Surrogate-model predictions

At the estimated r2SCAN+rVV10 level, R-3c PrAlO3(01-12) on P21/m ZrSe3(001) shows a W_sep of 0.71 J m⁻².

According to estimated r2SCAN+rVV10, a Nb2Se3(10-1)/CsCl(110) junction (remark: this method failed a lab check: work of separation) has a W_sep of 0.38 J m⁻².

At the estimated r2SCAN+rVV10 level, a LaCd(100)/ZrPtGe(101) junction shows a W_sep of 2.79 J m⁻².

At the estimated r2SCAN+rVV10 level, a ZrTe(10-11)/K2PdCl4(100) junction (remark: this method failed a lab check: work of separation) shows a W_sep of 1.12 J m⁻².

According to estimated r2SCAN+rVV10, a ZrW2(111)/TiSi2(001) (Fddd) junction has a W_sep of 5.07 J m⁻².

At the estimated r2SCAN+rVV10 level, the TaN(11−20) (ε-TaN type)/Ga(010) interface (remark: this method has passed no lab check, and failed one on pairs that react) shows a W_sep of 1.44 J m⁻².

According to estimated r2SCAN+rVV10, a HfB2(10-11)/trigonal Si3N4(10-10) junction (remark: this method failed a lab check: work of separation) has a W_sep of 2.46 J m⁻².

According to estimated r2SCAN+rVV10, Cmcm NiB(110) on P21/c Ba2Bi2O5(10-1) (remark: this method failed a lab check: work of separation) has a W_sep of 1.01 J m⁻².